crystal, symmetry, method, result
Y14Mg8Si2W7O47, I-43m, ML-r2SCAN+U and HSE06, electronic dielectric constant 4.19
orthorhombic CaTiO3(001)/hexagonal MoS2(0001), -, ML-r2SCAN+rVV10 with HSE06 band edges, barrier height for holes going from CaTiO3 to MoS2 -1.66 eV